These calculated values have been blurred a little, so none is exact

{"compound": "GeO2", "space_group": "P3121", "system": "interstitial Cr diffusion, α-quartz, charge +2, unpaired electrons: 4", "method": "approximate r2SCAN", "activation energy for migration (along [0 0 1]) [eV]": 0.52}